Estimates for ideal, clean interfaces

{"compound": "P4/mmm MnPd(101) on Cmcm SrSn(001)", "method": "ML-r2SCAN+rVV10", "separation work [J/m²]": 1.85}
{"compound": "MnBi(10-10) deposited on Sc₂O₂S(0001)", "method": "ML-r2SCAN+rVV10", "remark": "this method failed a lab check: work of separation", "separation work [J/m²]": 0.25}
{"compound": "Al(100) deposited on Pt₃Si(11-1)", "method": "ML-r2SCAN+rVV10", "separation work [J/m²]": 3.76}
{"compound": "Ag(111) deposited on Nd₂O₂Se(0001)", "method": "ML-r2SCAN+rVV10", "remark": "this method failed a lab check: work of separation", "separation work [J/m²]": 0.83}
{"compound": "RuAl(111) deposited on KDyS₂(0001)", "method": "ML-r2SCAN+rVV10", "remark": "this method failed a lab check: work of separation", "separation work [J/m²]": 0.92}
{"compound": "ZrPtGe(001) deposited on tetragonal GeO₂(110)", "method": "ML-r2SCAN+rVV10", "remark": "this method failed a lab check: work of separation", "separation work [J/m²]": 1.25}
{"compound": "LaBr₃(10-10) deposited on TeO₂(110)", "method": "ML-r2SCAN+rVV10", "separation work [J/m²]": 0.5}
{"compound": "CsBr(110) deposited on CaCN₂(01-12)", "method": "ML-r2SCAN+rVV10", "separation work [J/m²]": 0.3}
{"compound": "Imma BaAg2(011) on Fm-3m Na2S(110)", "method": "ML-r2SCAN+rVV10", "remark": "this method failed a lab check: work of separation", "separation work [J/m²]": 0.62}
{"compound": "LiZn(100) deposited on Ti₅Si₄(001)", "method": "ML-r2SCAN+rVV10", "separation work [J/m²]": 2.39}
{"compound": "Zr₂Si(001) deposited on TiN(100)", "method": "ML-r2SCAN+rVV10", "separation work [J/m²]": 3.25}
{"compound": "PdHg(110) deposited on Ti₃AlC(100)", "method": "ML-r2SCAN+rVV10", "separation work [J/m²]": 2.58}
{"compound": "Be(0001) deposited on SrPd₅(11-21)", "method": "ML-r2SCAN+rVV10", "separation work [J/m²]": 3.51}
{"compound": "TaB(010) deposited on CuBSe₂(101)", "method": "ML-r2SCAN+rVV10", "remark": "this method failed a lab check: work of separation", "separation work [J/m²]": 3.08}
{"compound": "TiSi(001) deposited on hexagonal CdS(11-20)", "method": "ML-r2SCAN+rVV10", "remark": "this method failed a lab check: work of separation", "separation work [J/m²]": 1.16}
{"compound": "Pm-3m SrTl(111) on Pm-3m HfIr3(111)", "method": "ML-r2SCAN+rVV10", "separation work [J/m²]": 2.92}
{"compound": "PrCd(100) deposited on FeNi₃(110)", "method": "ML-r2SCAN+rVV10", "separation work [J/m²]": 3.7}
{"compound": "Pm-3m CuAu3(111) on Pm-3m ZrRh3(111)", "method": "ML-r2SCAN+rVV10", "separation work [J/m²]": 3.7}
{"compound": "Ag(111) deposited on ZnGa₂O₄(111)", "method": "ML-r2SCAN+rVV10", "remark": "this method failed a lab check: work of separation", "separation work [J/m²]": 1.82}
{"compound": "CrB₄(101) deposited on SnO₂(100)", "method": "ML-r2SCAN+rVV10", "remark": "this method failed a lab check: work of separation", "separation work [J/m²]": 2.14}
{"compound": "Al(111)–Ni₂Si(101) (Co2Si type) interface", "method": "ML-r2SCAN+rVV10", "remark": "this method has passed no lab check, and failed one on pairs that react", "ideal work of separation (W_sep) [J/m²]": 3.13}
{"compound": "Mg(0001)–Bi₂O₃(010) (bismite type) interface", "method": "ML-r2SCAN+rVV10", "remark": "this method failed a lab check: a work of adhesion's change between two substrates", "ideal work of separation (W_sep) [J/m²]": 0.68}
{"compound": "Im-3m Na(111) on Immm K2PtS2(001)", "method": "ML-r2SCAN+rVV10", "remark": "this method failed a lab check: work of separation", "separation work [J/m²]": 0.5}
{"compound": "MgF₂(101) deposited on Li₃Sb(100)", "method": "ML-r2SCAN+rVV10", "separation work [J/m²]": 0.72}